## F-43m BP(100) on Fm-3m KCl(100)
ML-r2SCAN+rVV10 results
remark: this method failed a lab check
ideal work of separation (W_sep): 0.24 J/m2

## Y2C(0001)/SiGe(110) interface
ML-r2SCAN+rVV10 results
remark: this method failed a lab check
ideal work of separation (W_sep): 2.82 J/m2

## PdAs2(110)/NiO(100) interface
ML-r2SCAN+rVV10 results
remark: this method failed a lab check
ideal work of separation (W_sep): 0.95 J/m2

## Pm-3n V3Sb(100) on Pnma CaZrO3(010), fit 4
ML-r2SCAN+rVV10 results
remark: this method failed a lab check
ideal work of separation (W_sep): 2.28 J/m2